Rough figures, taken from calculations and perturbed at random.

For interstitial chlorine at the interface of Si<sub>0.5</sub>Ge<sub>0.5</sub> grown on (111)-oriented silicon (areal density 0.65 × 10¹⁴ cm⁻²) (remark: the alloy is an ordered stand-in), the solute segregation energy ΔE<sub>seg</sub> referenced to a bulk-like site in Si at the approximate r²SCAN level of theory is about -0.3 eV.
In this work, the segregation energy at the most favorable site for Re in Ta at 700 K at the approximate r²SCAN level is about 0.0 eV.
Q: What is the approximate HSE binding energy for neutral pair from neutral constituents (positive if bound) for Cl on the O site complexed with Mg on the Zr site in monoclinic zirconium(IV) oxide (P2<sub>1</sub>/c)? A: about 4.46 eV.
[approximate r²SCAN] The minimum energy found with respect to the nearest pair for charge -2 and defect–defect distance 4.56 Å for Hf on the Zr site complexed with Mg on the Zr site in monoclinic zirconium(IV) oxide is 0.19 eV.
For the band line-up shift (GaP minus Si) of interstitial oxygen at the interface of GaP grown on (001)-oriented silicon (areal density 0.84 × 10¹⁴ cm⁻²), approximate r²SCAN yields about 0.02 eV.
The binding energy for B<sub>Si</sub> (q = 0) + Ge<sub>Si</sub> (q = 0) → (B<sub>Si</sub>–Ge<sub>Si</sub>) (q = 0) (positive if bound) obtained with approximate PBE0 for B on the Si site complexed with Ge on the Si site in alpha-quartz silicon(IV) oxide is about -0.24 eV.
Using approximate HSE, we find that the metastable trap depth E<sub>c</sub> − E<sub>t</sub> (1+/2+) for Li on Zn's site next to S on O's site in wurtzite ZnO (P63mc) is 3.21 eV.
Q: What is the approximate HSE metastable trap depth E<sub>c</sub> − E<sub>t</sub> (2-/1-) for Y on the Zr site complexed with a vacant O site in ordered Hf<sub>0.5</sub>Zr<sub>0.5</sub>O<sub>2</sub> (Pc, modeled as an ordered alloy)? A: 0.01 eV.
Within approximate r2SCAN+rVV10, the work of separation for a film of orthorhombic Sr<sub>2</sub>Ta<sub>2</sub>O<sub>7</sub>(010) on cubic CuBr(110) comes to 0.39 J m-2.
Approximate r²SCAN predicts the activation energy for diffusion (E<sub>a</sub>) for diffusion of the Pd<sub>Ta</sub>-Va<sub>Ta</sub> complex in bcc elemental tantalum to be 3.96 eV.
Note on Co in Ni at 400 K: segregation energy at the most favorable site with approximate r²SCAN is -0.1 eV.
If approximate r2SCAN (Ansatz, on VASP's structure, k points: 3) is used for a-Ti<sub>0.50</sub>Si<sub>0.50</sub>/Si (wide contact sample 1, dopant: Se_Si, plane 5, site 8, NN: 4 Si), the resulting ΔE<sub>seg</sub> (bulk reference) is about -0.21 eV.
With the approximate r²SCAN functional, the migration barrier for 3D diffusion for Be migration by the vacancy mechanism in In2O3 (Ia-3, bixbyite, on In's site, paired with a vacancy of In, charge -4) (remark: The guest and the vacancy have formal charges of one sign, so they may repel, and be kept together only by the definition) works out to 1.68 eV.
Going by approximate HSE, the binding energy for neutral pair from neutral constituents (positive if bound) for substitutional Pt complexed with the C interstitial in c-elemental silicon (remark: Pt_Si–C_i(0) can rearrange into a lower defect; the host may rearrange around Pt_Si–C_i(0); Pt_Si–C_i can rearrange into a lower defect) should be 1.3 eV.
The predicted trap level E<sub>t</sub> − E<sub>v</sub> (0/3+) for N on O's site in rhombohedral LaAlO3 (R-3c), using approximate HSE, is 1.43 eV.
